Surrogate-model predictions

ML-predicted r²SCAN+rVV10 run on NbSb2 (20-1) grown on NaCl (100) (remark: this method failed a lab check: work of separation) finished: work of separation = 0.23 J/m2
ML-predicted r²SCAN+rVV10 run on Pm-3m Ti3AlC(100) on Pm-3m Cu3Au(100) finished: work of separation = 3.22 J/m2
ML-predicted r²SCAN+rVV10 run on Fm-3m Al(100) on Pm-3m LiTl(111) finished: work of separation = 1.24 J/m2
ML-predicted r²SCAN+rVV10 run on P4/nmm ZrSiS(001) on P42/mnm Ti2N(111) finished: work of separation = 2.27 J/m2
ML-predicted r²SCAN+rVV10 run on Sr2TiO4 (001) grown on KLaS2 (10-14) finished: work of separation = 0.64 J/m2
ML-predicted r²SCAN+rVV10 run on LaN (100) grown on Ba2CaWO6 (110) finished: work of separation = 1.31 J/m2
ML-predicted r²SCAN+rVV10 run on ScGe2 (021) grown on RuAl (110) finished: work of separation = 3.28 J/m2
ML-predicted r²SCAN+rVV10 run on TmAu (110) grown on CuInS2 (101) (remark: this method failed a lab check: work of separation) finished: work of separation = 2.01 J/m2
ML-predicted r²SCAN+rVV10 run on Cu(111) on Na2O(110) (antifluorite structure) (remark: this method failed a lab check: a work of adhesion's change between two substrates) finished: work of separation = 1.1 J/m2
ML-predicted r²SCAN+rVV10 run on Mo5Ge3 (110) grown on W2B (211) finished: work of separation = 4.74 J/m2
ML-predicted r²SCAN+rVV10 run on Fd-3m YIr2(100) on Fd-3m ZrMo2(110) finished: work of separation = 4.45 J/m2
ML-predicted r²SCAN+rVV10 run on AuZn (110) grown on La2Si2O7 (011) (remark: this method failed a lab check: work of separation) finished: work of separation = 0.84 J/m2
ML-predicted r²SCAN+rVV10 run on Pm-3m SmRh(110) on Pm-3m FeNi3(111) finished: work of separation = 3.29 J/m2
ML-predicted r²SCAN+rVV10 run on V3Si (100) grown on ScAl3 (100) finished: work of separation = 3.46 J/m2
ML-predicted r²SCAN+rVV10 run on Pd (001) coating on OsB2 (210) (remark: this method has passed no lab check, and failed one on pairs that react) finished: work of separation = 3.74 J/m2
ML-predicted r²SCAN+rVV10 run on I4/mmm TaNi2(110) on Pm-3n V3Sb(111) finished: work of separation = 4.01 J/m2
ML-predicted r²SCAN+rVV10 run on Pt2Si3 (0001) grown on Ni3C (01-12) finished: work of separation = 4.32 J/m2
ML-predicted r²SCAN+rVV10 run on Sr2Nb5O9 (001) grown on BaBiO3 (111) (remark: this method failed a lab check: work of separation) finished: work of separation = 2.57 J/m2
ML-predicted r²SCAN+rVV10 run on LaPt2 (111) grown on CoGa (111) finished: work of separation = 3.11 J/m2
ML-predicted r²SCAN+rVV10 run on Cu2ZnGeSe4 (001) grown on cubic LaAlO3 (110) finished: work of separation = 0.72 J/m2
ML-predicted r²SCAN+rVV10 run on Mg (0001) coating on TaN-terminated tungsten carbide-type TaN (10−11) (remark: this method has passed no lab check, and failed one on pairs that react) finished: work of separation = 2.47 J/m2
ML-predicted r²SCAN+rVV10 run on Fm-3m Ag(111) on Pm-3m LuPd(100) finished: work of separation = 2.65 J/m2
ML-predicted r²SCAN+rVV10 run on Mo (110) coating on NaF (001) (remark: this method failed a lab check: a work of adhesion's change between two substrates) finished: work of separation = 0.36 J/m2
ML-predicted r²SCAN+rVV10 run on Ca(001) on Ni2Si(210) (Co2Si structure) (remark: this method has passed no lab check, and failed one on pairs that react) finished: work of separation = 2.31 J/m2